The numbers that follow are not calculations or measurements: all are machine-learned estimates of what the specified method would give. Some random noise has been added.

Density functional theory with ML-HSE puts the binding energy of the added interstitial for the PV cluster in Ge after capturing the Al_i defect (remark: all defects neutral) at 5.91 eV.
When P on O's site next to Zr on Be's site in wurtzite BeO (P63mc) is treated with ML-HSE, the complex binding energy (positive = bound) for neutral pair from neutral constituents is 4.7 eV.
For a system consisting of the Nb(110)/rock salt-structured HfN(110) junction incorporating 3/4 ML of S (remark: not checked against measurements), the ML-r²SCAN relaxed work of adhesion is 2.2 J/m².
Using ML-r²SCAN+rVV10, we find that the relaxed work of separation (cost per unit area of detaching the film, with the impurity on the more favourable face) for an overlayer of W(110) on rock salt-structured HfN(110) with 8.1e14 atoms/cm² of N at the buried interface (remark: this method has passed no lab check, and failed one on pairs that react) is 3.8 J/m².
ML-r²SCAN+rVV10 puts the relaxed work of adhesion for TiN(001) in contact with CrB-structured NbB(010) across an interface containing 9.6 atoms of F per square nanometre (remark: this method has passed no lab check, and failed one on pairs that react) at 1.33 J/m².
Our ML-HSE estimate of the binding energy of the complex for neutral defects (positive = bound) for an oxygen vacancy adjacent to interstitial vanadium in C-type Sc2O3 is about 1.1 eV.
